All values below are estimates from a machine-learned model of what the named method would give, not calculations or measurements. Some random noise has been added.

Within estimated HSE06, the pair dissociation energy (energy needed to split the neutral pair into isolated neutral defects) for the defect formed when an empty Ga lattice site captures the Cr_i defect in InGaAs2 (P-4m2) comes to 3.3 eV.
For a layer of CuAu(101) on a substrate of Co2Si-type Ni2Si(210) with a sheet density of 5.6e14 O atoms per cm² sandwiched between them (remark: this method has passed no lab check, and failed one on pairs that react), the interfacial work of separation (both surfaces relaxed, impurity retained by the one that binds it more strongly) expected from estimated r2SCAN+rVV10 is 1.4 J/m².
Using estimated HSE06, we find that the total binding energy (fully separated minus clustered, neutral charge states throughout) for a complex of one vacancy and one In and three C on adjoining lattice sites in Si is 3.0 eV.
For Pd(001) bonded to X2 oxyorthosilicate-type Y2SiO5(-111) with 5.3 Mn atoms per square nanometre in between (remark: this method failed a lab check: a work of adhesion's change between two substrates), the estimated r2SCAN+rVV10 relaxed adhesion energy (work per area to split the interface, minimized over which surface keeps the impurity) is 1.66 J/m².
Estimated r2SCAN puts the segregation energy (best interface site versus semiconductor bulk, negative values favour pile-up) for a single Zn interstitial at the boundary between SiGe(001) and a film of amorphous Ti0.8B0.2O1.63N0.18 (remark: an idealized interface; a learned potential made the glass) at -1.8 eV.
With estimated r2SCAN, the dopant segregation energy (best interface site relative to the semiconductor interior, negative if the interface is preferred) for a single Ag interstitial at the boundary between Ge(110) and a film of VSi2 (remark: an idealized interface) is -1.96 eV.
With the estimated HSE06 functional, the attachment energy (one extra neutral interstitial joining a neutral cluster, positive if bound) for the W_i defect attached to a vacancy decorated with one Si on adjacent substitutional sites in germanium works out to 4.3 eV.
At the estimated r2SCAN level, the relaxed adhesion energy (work per area to split the interface, minimized over which surface keeps the impurity) for Cu(111) deposited over F at 9.2 atoms per nm² on HfO2(-111) (baddeleyite structure) (remark: not checked against measurements) is about 1.2 J/m².
The estimated r2SCAN result for the interface segregation energy (referenced to the dopant inside the semiconductor, negative if the best interface site attracts it) of one Be atom in place of a host Si atom at the interface of SiGe(001) with an overlayer of Ta5Si3 (remark: an idealized interface) is -1.1 eV.
The estimated r2SCAN+rVV10 result for the work of separation of Ni2Si(210) (Co2Si structure) coated with Fe(110), with B at 1/4 monolayer coverage at the boundary (remark: this method has passed no lab check, and failed one on pairs that react) is 4.3 J/m².
This section concerns the Ti_i defect at the interface of MnSi on SiGe(001) (remark: an idealized interface), whose best-site segregation energy in estimated r2SCAN is -1.73 eV.
We report the estimated HSE06 pair binding strength (energy by which the neutral pair lies below its separate neutral constituents) for diamond containing Zn occupying one C site and one B atom in place of a host C atom as nearest neighbours as 1.7 eV.
The interstitial binding energy (relative to the existing neutral cluster and a distant neutral interstitial, positive if bound) obtained with estimated HSE06 for N at an interstitial site held at a monovacancy with four Mg substituted in its first shell in Si (Fd-3m) is about 2.95 eV.
